Machine-learning estimates, not calculations

Compound  Symmetry  Case  Functional  Result
monoclinic HfO2  P21/c  complex formed by substitutional Ta on the Hf site and interstitial C  ML-estimated HSE  complex binding energy ((Ta(Hf)–C(i))⁺ formed from Ta(Hf)⁺ + C(i)⁰, energy cost of separating the pair) 0.36 eV
diamond-cubic Ge  Fd-3m  complex formed by substitutional C and interstitial K  ML-estimated HSE  complex binding energy ((C(Ge)–K(i))⁺ formed from C(Ge)⁰ + K(i)⁺, energy cost of separating the pair) -0.05 eV
diamond cubic Si  Fd-3m  complex formed by substitutional Pt and interstitial Co  ML-estimated HSE  complex binding energy (Fermi energy at the conduction band edge, energy cost of separating the pair) 1.22 eV
4H-SiC  -  complex formed by substitutional Ca on the Si site and substitutional Mg on the Si site  ML-HSE  complex binding energy ((Ca(Si)–Mg(Si))⁺ formed from Ca(Si)⁺ + Mg(Si)⁰, energy cost of separating the pair) 0.56 eV
α-Al2O3  -  complex formed by substitutional Y on the Al site and interstitial H  ML-HSE  complex binding energy ((Y(Al)–H(i))⁻ formed from Y(Al)⁰ + H(i)⁻, energy cost of separating the pair) 0.45 eV
wurtzite GaN  P63mc  complex formed by substitutional La on the Ga site and substitutional Mn on the Ga site  estimated HSE  complex binding energy ((La(Ga)–Mn(Ga))⁰ formed from La(Ga)⁰ + Mn(Ga)⁰, energy cost of separating the pair) 0.38 eV
monoclinic ZrO2  P21/c  Be on Zr's site next to Ga on Zr's site  estimated HSE  complex binding energy (neutral pair from neutral constituents, energy cost of separating the pair) 1.2 eV